Surrogate-model predictions

PaAs2 (001) [P4/nmm]/ZrCoBi (100) [F-43m] interface by ML-estimated r2SCAN+rVV10 (remark: this method failed a lab check: work of separation) -> W_sep 1.96 J m-2
dinickel silicide (100) [Pnma]/tantalum trisulfide (10-1) [P21/m] interface by ML-estimated r2SCAN+rVV10 -> W_sep 1.45 J m-2